Output of a DFT surrogate for possibly hypothetical materials (not first-principles results).

Calculations on melt-quenched amorphous 73.4GeO₂–26.6Ta₂O₅ (mol%) with ML-r2SCAN with HSE06's shift (remark: a learned potential made the glass; this method failed a lab check) yield an estimated Tauc optical gap of 5.0 eV. Calculations on the trigonal SrPtSeO₆ (0001) surface (P312) (from the bulk band edges) with ML-DFT-HSE06 yield an E_vac − E_VBM of 4.3 eV.